Estimated by a model fitted to DFT

compound  functional  work of separation [J/m2]
cubic Fe(110)/cubic NbC(100) interface  estimated r2SCAN+rVV10  3.2